crystal, symmetry, case, method, remark, result
Pd(001) bonded to ZnO(11−20) (wurtzite type), -, -, ML-r2SCAN+rVV10 with HSE06 band edges, -, electron barrier 0.53 eV
Ce3GeTe2, C2/m, "Ce migration by the interstitial mechanism, path: the easiest", ML-r2SCAN on a learned potential's paths, -, migration barrier 0.94 eV
non-crystalline silicon tungsten lanthanum oxynitride (Si0.61W0.24La0.15O0.481N1.123), -, -, ML-r2SCAN with HSE06's shift, a learned potential made the glass; this method failed a lab check, estimated Tauc gap 3.47 eV
SrAu2, P6/mmm, -, ML-PBEsol+SOC, -, resistivity at 300 K 12.4 μΩ cm
amorphous SiO2/HfO2 stack with a layer of germanium oxide at a cation areal density of 3.6×10¹⁴ cm⁻², -, -, ML-DFT-r2SCAN, a learned potential made the glass; this method failed a lab check; the HfO2 is largely crystalline, threshold shift -0.060 V
non-crystalline B0.5Al0.5Ox, -, -, ML-r2SCAN+rVV10, a learned potential made the glass, Young's modulus 87 GPa
MnRh2Se4, Fd-3m, -, ML-r2SCAN and HSE06, -, static dielectric constant 12.8
HfGa2Bi2As2O13, C2/c, "neutral missing O atom, in the oxygen-rich limit", ML-DFT-r2SCAN, -, formation energy 3.13 eV
α-Li3BO3, -, -, ML-DFT-r2SCAN, -, electronic permittivity 2.51
Sc3GaO6, P1, -, ML-DFT-r2SCAN, -, hole mass 3.7 m_e
LiGe3SbSe5, Cm, -, ML-DFT-HSE06, -, estimated band gap 0.93 eV
amorphous Si76Mg13Ta11 oxide, -, -, ML-DFT-HSE06, a learned potential made the glass, estimated gap with tail states 5.13 eV
non-crystalline Al0.63Ta0.28Si0.09O1.82, -, -, ML-DFT-HSE06, a learned potential made the glass, estimated gap with tail states 5.03 eV
BaAg2Ga, Pnma, -, ML-DFT-r2SCAN, -, shear modulus 17.2 GPa
Sn2Ti3O8, C2/m, -, ML-r2SCAN+rVV10, -, static dielectric constant 60.1
amorphous Ge21Ga18As46Te15, -, -, ML-r2SCAN+D3, a learned potential made the glass, formation energy -0.11 eV/atom